1. orthorhombic Ba2Ga2O5 [Pnma]: ML-DFT-HSE06 predicted least direct gap 4.4 eV
2. triclinic BaCaO6PdTi [P-1]: ML-r²SCAN+rVV10 cohesive energy 5.7 eV/atom
3. orthorhombic Ga8Sc22Zn9Zr9 [Cmmm]: ML-DFT-r2SCAN net magnetic moment 0.00 μB/atom
4. rhombohedral C3Ga3Mn4Ti2 [R3]: ML-DFT-r2SCAN elastic constant (C33) 265 GPa
5. orthorhombic BaS3Se [Pnma]: ML-r²SCAN+rVV10 and r²SCAN highest polar longitudinal frequency 402 cm-1
6. CsPa3Bi5 [Fmmm]: ML-DFT-r2SCAN volume 36 Å³/atom
7. tetragonal As4GaIr3Sr2 [P-4m2]: ML-DFT-r2SCAN daylight through a 10 nm film 40 %
8. Bi2CrO6 [Pca21]: ML-DFT-r2SCAN birefringence 0.11
9. tetragonal O10Si4SnSr [P4/ncc]: ML-DFT-r2SCAN predicted band gap with spin-orbit coupling 3.7 eV
10. tetragonal AgBi2Nb2RuSn2 [P4/mmm]: ML-DFT-r2SCAN mean sound speed 2.0 km/s
11. hexagonal CaMgPa [P6_3/mmc]: ML-DFT-r2SCAN rms Fermi velocity 2.4 ×10⁵ m/s
12. nickel(001)/rock salt-type hafnium nitride (110): ML-r²SCAN+rVV10 spacing 2.0 Å
13. rhombohedral strontium nitride bromide (Sr2NBr) [R-3m]: ML-r²SCAN+rVV10 Debye temperature 302 K
14. NiCu3 [P2/m]: ML-DFT-r2SCAN unscreened plasma energy of free electrons 6.5 eV
15. tetragonal Al5In2Zn [I4/mmm]: ML-DFT-r2SCAN reflectance (550 nm) 89 %
16. La8RhPd2 [C2/m]: ML-DFT-r2SCAN absorption of a small sphere in water (400 to 700 nm) 21 μm²/μm³